Calculated results with some random noise added

Q: What does approximate HSE06 hybrid DFT give for Ba on Hf's site next to Si on Hf's site in monoclinic HfO2 (P21/c) (remark: the host may rearrange around Ba_Hf–Si_Hf(+1); a lower state of Ba_Hf–Si_Hf(+1) may be missing; the host may rearrange around Ba_Hf(+1); a lower state of Ba_Hf(+1) may be missing)?
A: The binding energy for Ba_Hf⁺ + Si_Hf⁰ → (Ba_Hf–Si_Hf)⁺ (> 0 is attractive) is 1.68 eV.

Task: estimate the approximate HSE06 hybrid DFT result for N substituting for O complexed with B substituting for Si in alpha-quartz SiO₂ (P3₂21).
Answer: binding energy for neutral pair from neutral constituents (> 0 is attractive) 1.77 eV

Task: estimate the approximate HSE06 hybrid DFT result for a substitutional In impurity complexed with a substitutional As impurity in diamond cubic Si.
Answer: binding energy for Fermi level at the valence band maximum (> 0 is attractive) 0.67 eV

Task: estimate the approximate HSE06 hybrid DFT result for Sc substituting for Zr complexed with Nb substituting for Zr in monoclinic ZrO₂.
Answer: binding energy for Nb_Zr⁺ + Sc_Zr⁰ → (Nb_Zr–Sc_Zr)⁺ (> 0 is attractive) -0.18 eV

Q: What does approximate HSE06 hybrid DFT give for C on N's site next to interstitial H in wurtzite GaN (P63mc)?
A: The binding energy for C_N⁻ + Hᵢ⁺ → (C_N–Hᵢ)⁰ (> 0 is attractive) is 1.21 eV.